Machine-learning estimates, not calculations

| Compound | Case | Theory | Remark | Result |
|---|---|---|---|---|
| hexagonal GaN | Ge-on-Ga substitution and the K_Ga substitutional defect on neighbouring sites | ML-estimated HSE06 | shallow levels aren't counted | distance of the +2/+1 level below the conduction band 3.18 eV |
| α-quartz SiO2 | Sn on Si's site next to interstitial Be | ML-estimated HSE06 | shallow levels aren't counted | transition level below conduction band (+2/+1) 4.55 eV |
| wurtzite AlN | As substituting for Al next to Fe replacing an Al atom | ML-predicted HSE06 | shallow levels aren't counted | +2/+1 transition level relative to the CBM (downward) 3.38 eV |